{"formula": "TiFe2Ga/GaP(110)", "xc": "ML-r2SCAN", "specific interface energy γ_i [J/m²]": 0.77}
{"formula": "PdCu on CdZnTe2(001)", "xc": "ML-r2SCAN", "specific interface energy γ_i [J/m²]": 0.45}
{"formula": "Y3Ge5 on O-terminated diamond(111)", "xc": "ML-r2SCAN", "specific interface energy γ_i [J/m²]": -5.35}
{"formula": "Pd2B/c-BN(001)", "xc": "ML-r2SCAN", "specific interface energy γ_i [J/m²]": 4.14}